# Output of a DFT surrogate for materials that may not exist (not calculations)

Within ML-r2SCAN, Ga<sub>6</sub>Cu<sub>3</sub>Ir<sub>4</sub>Au<sub>6</sub> in P4<sub>2</sub>/mmc is found to have a phonon-limited resistivity at 300 K of 22.4 μΩ cm.
Within ML-r2SCAN, La<sub>3</sub>Zn<sub>9</sub>Al<sub>2</sub> in Immm is found to have a plasma frequency of 3.38 eV.
The Li<sub>Cd</sub> defect in Cd<sub>2</sub>ZnSe<sub>3</sub> in Imm2 was studied in ML-HSE06 (remark: further charges may be stable), where its transition level above valence band (0/-1) equals 0.04 eV.
a Te<sub>3</sub>As<sub>9</sub>Pd<sub>20</sub>(112) slab in P-4m2 was studied in ML-r2SCAN, where its work function equals 4.84 eV.
Within ML-r2SCAN+D3, glassy Se<sub>45</sub>Te<sub>40</sub>Si<sub>8</sub>S<sub>7</sub> (remark: a learned potential made the glass) is found to have a formation energy of -0.02 eV/atom.
a P4/nmm LaCuOSe(102)/P4<sub>2</sub>/mnm TiO<sub>2</sub>(110) junction was studied in ML-r2SCAN+rVV10 with HSE06 band edges, where its valence offset (film less substrate) equals 2.65 eV.
Within ML-r2SCAN, Pt3Cr on amorphous Al2O3 (remark: a learned potential made the glass; this method failed a lab check) is found to have an effective work function of 5.07 eV.
Cr<sub>2</sub>CoIr<sub>8</sub> in P4/mmm was studied in ML-r2SCAN, where its estimated band gap equals 0.00 eV.